Properties predicted by machine learning

We ran ML-HSE06 hybrid DFT on antisite nitrogen on the aluminum sublattice in Al₇BN₈ (Cm, no. 8) (remark: further charges may be stable) and found that its (+/0) donor level above the valence band is 2.47 eV.

When antisite copper on the beryllium sublattice in InBe₂CuSe₄ (I-42m, no. 121) is calculated with ML-DD-RSH-CAM (remark: further charges may be stable), the (+/0) donor level above the valence band is 0.40 eV.

When oxygen-site fluorine in NaAuI₄O₁₂ (P1, no. 1) is calculated with ML-HSE06 hybrid DFT (remark: further charges may be stable), the (+/0) donor level above the valence band is 2.63 eV.

We ran ML-HSE06 hybrid DFT on antisite bromine on the bismuth sublattice in Bi₂HoO₄Br (P4/mmm, no. 123) (remark: further charges may be stable; 4f levels left out) and found that its (+/0) donor level above the valence band is 0.92 eV.

We ran ML-r2SCAN with HSE06 band edges on Cr on Cu's site in CaBiCuS3 (C2) (remark: further charges may be stable) and found that its (+/0) donor level above the valence band is 1.15 eV.

We ran ML-r2SCAN with HSE06 band edges on P on Si's site in SiO2 (C2/c) (remark: further charges may be stable) and found that its (+/0) donor level above the valence band is 5.95 eV.

We ran ML-DD-RSH-CAM on an arsenic monovacancy in magnesium germanium arsenide (MgGeAs₂) (P-1, no. 2) (remark: further charges may be stable) and found that its (+/0) donor level above the valence band is 0.51 eV.

We ran ML-DD-RSH-CAM on antisite sulfur on the cobalt sublattice in Co₄Zn₁₁Na₂S₁₈ (P2₁2₁2₁, no. 19) (remark: further charges may be stable) and found that its (+/0) donor level above the valence band is 0.98 eV.